A fitted model's guesses for materials that may not exist

Al$_9$Pd$_{14}$Rh$_3$WAu$_{42}$ (C2/m, monoclinic); ML-DFT (r2SCAN); formation energy -0.25 eV per atom
Zr3Te7 (P-1); ML-r2SCAN+rVV10; formation energy -0.93 eV per atom